Surrogate-model predictions

Compound, Case, Theory, Binding energy (positive if they attract) (C_O(+1) + Cd_Hf(-2) → C_O–Cd_Hf(-1)) [eV]
monoclinic HfO2, C on O's site next to Cd on Hf's site, ML-predicted HSE06, 1.31